Machine-learning estimates, not calculations

molybdenum mononitride (10-11) grown on terbium(10-10); surrogate r2SCAN+rVV10; W_sep 3.98 J/m^2
holmium(10-11) grown on hexagonal niobium nitride (10-11); surrogate r2SCAN+rVV10; W_sep 3.35 J/m^2
YIr2(100) grown on Nb2AlC(0001); surrogate r2SCAN+rVV10; W_sep 4.84 J/m^2
strontium hafnate (010) grown on Pb2OClF(010); surrogate r2SCAN+rVV10; W_sep 0.56 J/m^2
dimolybdenum nitride (001) grown on copper(111); surrogate r2SCAN+rVV10; W_sep 3.03 J/m^2
tantalum monoboride (001) grown on AgScSe2(10-12); surrogate r2SCAN+rVV10 (remark: this method failed a lab check: work of separation); W_sep 2.07 J/m^2
Sr2PdO3(001) grown on trigonal lanthanum oxide (01-11); surrogate r2SCAN+rVV10; W_sep 0.99 J/m^2
erbium oxyselenide (0001) grown on silica(101) [P41212]; surrogate r2SCAN+rVV10; W_sep 2.32 J/m^2
ceria(111) grown on sodium yttrium sulfide (0001); surrogate r2SCAN+rVV10; W_sep 0.58 J/m^2
La10Si8O3(10-10) grown on bcc tungsten(110); surrogate r2SCAN+rVV10; W_sep 3.07 J/m^2
tetragonal barium titanate (100) grown on cubic cesium lead bromide (110); surrogate r2SCAN+rVV10; W_sep 0.3 J/m^2
tantalum diboride (10-11) grown on tantalum hemicarbide (01-11); surrogate r2SCAN+rVV10; W_sep 4.01 J/m^2
NdZn(111) grown on titanium silicon carbide (0001); surrogate r2SCAN+rVV10; W_sep 3.54 J/m^2
calcium chloride (010) grown on Sr3BiN(110); surrogate r2SCAN+rVV10; W_sep 0.42 J/m^2
Cu(111) on MoB2(01−12) (rhombohedral MoB2 structure); surrogate r2SCAN+rVV10 (remark: this method has passed no lab check, and failed one on pairs that react); W_sep 3.23 J/m^2
AuSn(10-11) grown on niobium arsenide (001); surrogate r2SCAN+rVV10; W_sep 2.97 J/m^2
cerium(111) on a Sr-terminated SrVO3(001) substrate; surrogate r2SCAN+rVV10 (remark: this method has passed no lab check, and failed one on pairs that react); W_sep 1.53 J/m^2
niobium(110) on an Al-terminated Ta2AlC(0001) substrate; surrogate r2SCAN+rVV10 (remark: this method has passed no lab check, and failed one on pairs that react); W_sep 4.1 J/m^2
niobium ditelluride (20-1) grown on nickel monoaluminide (110); surrogate r2SCAN+rVV10; W_sep 0.94 J/m^2
Pm-3m YMg(100) on Fm-3m PbS(100); surrogate r2SCAN+rVV10 (remark: this method failed a lab check: work of separation); W_sep 2.73 J/m^2
silver(110) grown on copper gallium diselenide (101); surrogate r2SCAN+rVV10 (remark: this method failed a lab check: work of separation); W_sep 1.07 J/m^2
Pm-3n Mo3Si(100) on P2/c MgWO4(110); surrogate r2SCAN+rVV10 (remark: this method failed a lab check: work of separation); W_sep 1.79 J/m^2
tantalum monoboride (001) grown on iridium(110); surrogate r2SCAN+rVV10; W_sep 6.12 J/m^2
molybdenum(110) on a palladium silicide (11−21) substrate; surrogate r2SCAN+rVV10 (remark: this method has passed no lab check, and failed one on pairs that react); W_sep 3.97 J/m^2